Throughout this document, values are a machine-learned model's estimates of what the named functional would produce, not calculations or measurements. Some random noise has been added.

Surrogate HSE06 binding energy (positive if they attract) (between neutral defects) for Bi on Ge's site next to interstitial Ti in alpha-quartz GeO2 (P3121): 2.9 eV.
System: a complex of an interstitial S atom and a Mo substitutional on La (Sᵢ–Mo_La) in A-La₂O₃; functional: surrogate HSE06; binding energy (positive if they attract) (between neutral defects): about 2.1 eV.
[surrogate HSE06] The binding energy of the complex (neutral defects, energy released on pairing) for the V_Zn-Ni_i complex in ZnSe is about 3.8 eV.
Here the binding energy (positive if they attract) (between neutral defects) for a defect pair of a substitutional H impurity at the O site and a substitutional S impurity at the O site (HO–SO) in cassiterite (SnO₂) is given by surrogate HSE06 as about 0.1 eV.
As for a C–Al defect pair (C_{O}–Al_{i}) in cubic In2O3, the binding energy (neutral pair from neutral constituents, isolated defects minus complex) with surrogate HSE06 comes out at about 2.9 eV.
We report the surrogate HSE06 complex binding energy (neutral pair from neutral constituents, positive if bound) for Sn incorporated on the Si sublattice complexed with Cr incorporated on the Si sublattice (SnSi–CrSi) in zircon-type ZrSiO4 as about 0.7 eV.
Next is the Ge$_\text{Ga}$–Hf$_\text{i}$ center in gallium(III) antimonide, where surrogate HSE06 puts the E$_{bind}$ (positive if bound) for neutral defects at about 0.01 eV.
The surrogate HSE06 defect binding energy (pair and separate parts all uncharged, positive means bound) for the nearest-neighbour configuration of a single boron adatom and the zinc adatom in 1L-WSe2 is about 1.7 eV.
